Properties predicted by machine learning for known or invented materials:

We ran ML-r2SCAN meta-GGA on ScTi2Cu4Si4 [Immm] and found that its DOS at EF is 0.428 per eV per atom.
We ran ML-r2SCAN meta-GGA on Ag1 Ga1 Sc3 Y2 [Imm2] and found that its imaginary part of the dielectric function at 633 nm is 15.9.
We ran ML-r2SCAN with spin–orbit coupling on Al1 Ba2 Bi1 Te5 [C2/c] and found that its spin splitting ΔEVB is 0.00 meV.
When Be1 O6 V2 [I41/acd] is calculated with ML-r2SCAN meta-GGA, the energy offset of the next same-spin conduction band is 0.01 eV.
When Cu15 In32 La16 Nb1 [I-42m] is calculated with ML-GGA-PBEsol, the absolute spin polarisation at the Fermi level is 2.6 %.
We ran ML-r2SCAN meta-GGA on Al2 As2 Ba1 O7 [P-1] and found that its ZPE is 73.5 meV atom⁻¹.
We ran ML-r2SCAN meta-GGA on Y9Sn2TeS6 [C2/m] and found that its interband contribution to ε2 at 2 eV is 7.9.
We ran ML-r2SCAN meta-GGA on Ag1 Ga4 Y5 [P4/mmm] and found that its interband contribution to ε2 at 1 eV is 33.1.
We ran ML-r2SCAN meta-GGA on Al1 Ir2 Zr2 [Immm] and found that its interband contribution to ε2 at 3 eV is 14.1.
When Ni1 O8 W2 Zn1 [P1] is calculated with ML-r2SCAN+U shifted to the HSE06 gap, the refractive index n (λ → ∞) is 2.20.
We ran ML-r2SCAN+rVV10 on Mg2 Ni2 Sr1 [P63/mmc] and found that its interband contribution to ε2 at 0.5 eV is 61.
We ran ML-HSE06 hybrid DFT on F12 Pd2 Sr3 V1 [C2/c] and found that its refractive index (RI) is 1.591.